Estimates, from a fitted model

# ML-estimated bandgap [eV]; ML-estimated ΔH_f [eV/atom]; ML-estimated Young modulus [GPa]; ML-estimated volume per atom [Å³]; ML-estimated Debye temperature Θ_D [kelvins]
K2Sr3Se4 | 3.2 -2.0 41 32.4 214
Li3Y2CsSe5 | 2.4 -1.8 54 25.6 242
Ge2Na6O7 | 4.5 -2.0 68 13.83 419
SrLa2Zn0.97Co0.03O5 | 4.1 -3.2 150 14.50 387
KNd1.9Ga0.1CuSe4 | 1.6 -1.7 60 26.5 219
SmRbGeS4 | 3.1 -1.5 37 26.6 213
TmCr0.9Sc0.1O3 | 3.2 -3.3 260 10.80 527
Cu2NiGeO2.68Se1.32 | 1.7 -0.9 78 14.68 285
Cs0.6Rb1.4S | 3.2 -1.3 19 38.2 145
CaBe2AlN3 | 3.8 -1.3 250 10.18 798
TaNdNaAgO5 | 3.2 -2.7 120 13.82 341
InBr0.99Cl0.01 | 2.1 -0.72 22 32.6 137
Sr3CaSb2O | 1.4 -1.8 72 28.9 256
Sc0.995Sr0.005PO4 | 7.0 -3.3 220 10.58 715
ErIO | 4.5 -3.0 61 23.4 201
Zn4Sn3GeAs8 | 0.74 -0.23 90 24.5 289
MgTa0.5Nb1.5O6 | 4.0 -3.0 200 11.27 515
Ca4.43GaSn0.57O7 | 4.8 -2.9 150 13.22 498
Lu0.75Er0.25VO4 | 3.7 -3.1 140 12.98 408
FeBr3O9 | 2.5 -0.25 45 14.77 266
HfMgBa2I2O10 | 3.9 -2.3 90 15.50 309
Sr6Mg7H26 | 3.7 -0.44 77 11.99 482
Ba0.95Sr0.05In4Se7 | 2.1 -0.9 43 28.7 185
AlAsS4 | 2.7 -0.58 29 24.1 244